Predictions of a model fitted to DFT for possibly hypothetical materials (not calculations).

[ML-r2SCAN+rVV10] amorphous germanium-antimony-tellurium (8 at.% Ge, 41 at.% Sb and 51 at.% Te) (remark: a learned potential made the glass): formation energy = 0.04 eV/atom
[ML-DFT (r2SCAN)] MoAgAsS (space group P-6m2): plasma energy in r2SCAN = 1.22 eV